Q: What does ML-r²SCAN give for ZnP₂ (C2/c, no. 15)?
A: The highest polar LO phonon frequency is 447 cm^-1.

Task: estimate the ML-r²SCAN result for GdY7O12 (I212121).
Answer: B/G 2.27

Q: What does ML-r²SCAN give for Ca₂Mg₄CoPt (Amm2, no. 38)?
A: The logarithmic derivative of the magnetic moment with respect to volume is 0.62.

Task: estimate the ML-r²SCAN + SOC result for FrCuAu₂O₂ (P4bm, no. 100).
Answer: conduction-band spin-splitting constant α 0.1158 eV Å

Q: What does ML-r²SCAN give for Sm₃ThAlGa₃C₄ (P6₃/mmc, no. 194)?
A: The total density of states (TDOS) at EF is 0.243 per eV per atom.

Q: What does ML-r²SCAN+rVV10 shifted to the HSE06 gap give for RuBrCl₃ (C2/m, no. 12)?
A: The real part of the refractive index for E ∥ c at 589 nm is 3.01.

Q: What does ML-r²SCAN give for Zr₂Mo₃C₅ (I4mm, no. 107)?
A: The average volume per atom is 11.3 Å³ per atom.

Task: estimate the ML-HSE result for Ag3Bi9As2F40 (Amm2).
Answer: predicted smallest direct band-gap energy Eg,dir 3.54 eV

Task: estimate the ML-r²SCAN+rVV10 result for Na2Si4O10(O2) (P-1).
Answer: predicted volume deformation potential of the band gap aV -0.53 eV

Q: What does ML-r²SCAN+rVV10 give for Cr16H20Cu2MgN2O22 (P-1)?
A: The E(next same-spin CB) − E(lowest CB) is 0.03 eV.

Task: estimate the ML-r²SCAN+rVV10 result for Ba₂GeSe₂S₂ (Ama2, no. 40).
Answer: theoretical density 4.51 g cm⁻³

Task: estimate the ML-r²SCAN + SOC result for Pb₉(ClO₄)₂F₁₆ (Pbam, no. 55).
Answer: spin-splitting coefficient αVB 0.0000 eV Å